Estimates, from a fitted model

# ML-estimated E_g [eV]; ML-estimated thermal conductivity k [W/(m K)]
Cu(TaO3)2, 2.6, 4.89
La6Fe2Ge6Te8Se9, 0.52, 0.64
Cmm2 Si2TiMg2O8, 4.2, 3.02
CsPTeO6, 3.9, 2.52
BiCl0.25I2.75, 1.8, 0.384
B5BaCsO9, 4.7, 2.46
Zr2AgPSe10, 1.4, 0.93
AgB3As2Se2, 1.7, 6.3
Ba2CrWO6, 0.9, 3.50
LiLuSe2, 2.9, 2.67
KEuScSe3, 1.7, 1.56
Fm-3m Rb3As0.8P0.2, 0.70, 0.53
Tl2WSe4, 1.4, 0.54
CuGa0.6Cr0.4O2, 2.9, 4.08
Tl6S0.75Se0.25I4, 1.9, 0.274
Cl3KO13V2, 2.8, 1.40
P2_1/c HfCo0.3Hg2.7Te2Br6, 2.1, 0.355
Mg2Se2RhClO7F, 2.8, 1.94
CuGaMg2Se4, 2.4, 2.58
Ba0.25Ca0.75SF, 2.8, 1.62
K2NbAgO4, 3.5, 1.19
CuC2P3H2Cl, 2.1, 2.49
Na0.2Li0.8NbIr2O7, 0.75, 3.77
Ga0.4C0.6, 1.8, 13.5
NaYb(PSe3)2, 1.3, 1.15
CoSbO4, 1.9, 16.5
Mo0.1Rh2W0.9O6, 1.1, 7.5
Li2SnO0.15S2.85, 3.0, 2.75
Sc0.9Ni0.1AgS2, 1.6, 0.92
K2AgCr0.12Sb0.88Br6, 2.0, 0.376
KSrZr0.05P0.95S4, 3.5, 1.18
Ba2MnGe2S6O, 3.1, 1.09